Rough figures, taken from calculations and perturbed at random.

As for a HgxCd1−xTe (x = 0.375)/MgTe heterostructure on Zn0.0625Cd0.9375Te(001), the valence band offset ΔEv (positive if lower in MgTe) with approximate HSE06 + SOC comes out at 0.9 eV.
Entry for a Hg0.0625Cd0.125Mg0.8125S0.3125Te0.6875/Hg0.3125Zn0.4375Mg0.25Te heterostructure on Zn0.3125Mg0.6875Te(001): approximate HSE06 + SOC valence band offset ΔEv (positive if lower in Hg0.3125Zn0.4375Mg0.25Te) = -0.49 eV.
Next is a CaxPb1−xTiO3 (x = 0.5)/KTaxNb1−xO3 (x = 0.5) heterostructure on KTa0.5Nb0.5O3(001), where approximate dielectric-dependent hybrid + SOC puts the valence band offset ΔEv (positive if lower in KTa0.5Nb0.5O3) at 1.35 eV.
According to approximate HSE06 + SOC, the valence band offset ΔEv (positive if lower in In0.125Al0.875As) for a GaP1−xSbx (x = 0.375)/InxAl1−xAs (x = 0.125) heterostructure on GaAs(001) equals about 0.62 eV.
Note that the approximate HSE06 + SOC valence band offset ΔEv (positive if lower in Hg0.125Mg0.875Se) for a GaSb/HgxMg1−xSe (x = 0.125) heterostructure on GaSb(110) is 1.98 eV.
The table lists the approximate HSE06 + SOC valence band offset ΔEv (positive if lower in Hg0.6875Mg0.3125S0.75Te0.25) for a MgS1−xSex (x = 0.4375)/Hg0.6875Mg0.3125S0.75Te0.25 heterostructure on InP(110) as -1.37 eV.
In this work, the valence band offset ΔEv (positive if lower in In0.3125Ga0.6875As0.3125Sb0.6875) for an InAs/In0.3125Ga0.6875As0.3125Sb0.6875 heterostructure on InAs(001) at the approximate HSE06 + SOC level is about -0.4 eV.
